Estimates for ideal, clean interfaces

ML-estimated r2SCAN+rVV10 gives P-62m Pd2Ge(11-21) on Im-3m V(110) an ideal work of separation of 4.13 J/m².
ML-estimated r2SCAN+rVV10 gives Fm-3m Pd(100) on Fm-3m LaS(100) an ideal work of separation of 3.05 J/m².